Properties predicted by machine learning for materials that may not exist:

ML-r2SCAN run on CaIrGe (P-6m2, No. 187) finished: interband ε2 (1.25 eV) = 12.4